Machine-learning estimates, not calculations

Task: estimate the estimated r²SCAN+rVV10 result for copper (001) bonded to zinc blende-type boron nitride (110) (remark: this method failed its lab check).
Answer: work of separation W_sep 1.39 J/m²

Task: estimate the estimated r²SCAN+rVV10 result for P6222 tantalum digermanide (10-11) deposited on I41/a barium tungstate (112) (remark: this method failed a lab check: work of separation).
Answer: work of separation W_sep 0.98 J/m²

Q: What does estimated r²SCAN+rVV10 give for Im-3m molybdenum (110) deposited on R-3 zinc metatitanate (0001) (remark: this method failed a lab check: work of separation)?
A: The work of separation W_sep is 1.7 J/m².

Q: What does estimated r²SCAN+rVV10 give for Cmcm FeAl6 (001) deposited on R-3m Ca2AsI (0001) (remark: this method failed a lab check: work of separation)?
A: The work of separation W_sep is 0.29 J/m².

Task: estimate the estimated r²SCAN+rVV10 result for I41/a SrZnF4 (001) deposited on Fm-3m terbium nitride (100).
Answer: work of separation W_sep 1.05 J/m²

Q: What does estimated r²SCAN+rVV10 give for I4/mcm Mo5Ge3(110) on Pm-3n V3Sb(110)?
A: The work of separation W_sep is 5.29 J/m².

Task: estimate the estimated r²SCAN+rVV10 result for P4/nmm PaAs2 (001) deposited on P42/m palladium sulfide (001) (remark: this method failed a lab check: work of separation).
Answer: work of separation W_sep 1.66 J/m²

Q: What does estimated r²SCAN+rVV10 give for Fm-3m LaMg3 (100) deposited on P63/mcm pentatitanium trisilicide (10-10)?
A: The work of separation W_sep is 2.31 J/m².

Q: What does estimated r²SCAN+rVV10 give for Pm-3m LaPb3 (111) deposited on R-3m bismuth selenide (0001) (remark: this method failed a lab check: work of separation)?
A: The work of separation W_sep is 0.57 J/m².

Q: What does estimated r²SCAN+rVV10 give for Pm-3m SrTl(110) on P6/mmm TaB2(0001)?
A: The work of separation W_sep is 2.46 J/m².

Q: What does estimated r²SCAN+rVV10 give for tin (100) bonded to Zr-terminated strontium zirconate (101) (remark: this method failed a lab check: a work of adhesion's change between two substrates)?
A: The work of separation W_sep is 0.67 J/m².

Task: estimate the estimated r²SCAN+rVV10 result for Fm-3m thorium monophosphide (100) deposited on Fm-3m gold (110).
Answer: work of separation W_sep 2.38 J/m²

Q: What does estimated r²SCAN+rVV10 give for Pm-3m lanthanum hexaboride (111) deposited on Fddd silver selenate (001) (remark: this method failed a lab check: work of separation)?
A: The work of separation W_sep is 1.41 J/m².

Q: What does estimated r²SCAN+rVV10 give for Cmcm niobium monoboride (010) deposited on Pm-3m Ca3PN (100) (remark: this method failed a lab check: work of separation)?
A: The work of separation W_sep is 2.06 J/m².

Task: estimate the estimated r²SCAN+rVV10 result for I4/mmm Gd2BiO2 (001) deposited on Fm-3m potassium hexachlorostannate (110) (remark: this method failed a lab check: work of separation).
Answer: work of separation W_sep 2.23 J/m²

Q: What does estimated r²SCAN+rVV10 give for Fm-3m ytterbium (111) deposited on R-3m molybdenum diboride (01-12)?
A: The work of separation W_sep is 2.61 J/m².